Compound; Space group; Theory; (ρλ)_max (worst transport axis) [×10⁻¹⁶ Ω m²]
CrFe2MnGa2; Pmc21, orthorhombic; ML-DFT-r2SCAN; 30.5
Mo3Ti2Si4; C2, monoclinic; ML-DFT-r2SCAN; 26.6
Au5In2Ga4; C2/m, monoclinic; ML-DFT-r2SCAN; 18.4
La8Sn3Te4S; R-3m, rhombohedral; ML-r2SCAN+rVV10; 40.0